# Surrogate-model predictions for possibly hypothetical materials (not calculations)

At the ML-r2SCAN+rVV10 level, monolayer SnSe on Cu3Au(111) shows an unrelaxed W_sep of 1.01 J/m2.

According to ML-r2SCAN+rVV10, hexagonal barium oxychloride (11-20) in P6₃mc has a valence band maximum below the vacuum level of 6.30 eV.

According to ML-DFT (r2SCAN), the interface between Bi₃Zr and a-HfO₂ (remark: a learned potential made the glass) has a rigid work of separation of 0.89 J/m2.

According to ML-hybrid DFT (HSE06), tetragonal Ba₆Mg₄SbAu₄ in I4mm has a predicted band gap of 0.00 eV.